Output of a DFT surrogate for possibly hypothetical materials (not calculations).

Formula, Symmetry, Theory, Highest plasma frequency [eV]
Zr4AlInPd2, No. 71, ML-r2SCAN, 3.38